ML-r2SCAN+rVV10 with HSE06 band edges predicts that Pm-3m RuAl(110) on C2/m Gd3BiO3(20-1) (remark: this method failed a lab check; 4f levels left out) has an electron Schottky barrier of 0.93 eV.
ML-r2SCAN+rVV10 with HSE06 band edges predicts that the Mo2GaC(0001)/Bi2Se3(0001) interface (remark: this method failed a lab check) has an electron Schottky barrier of -0.69 eV.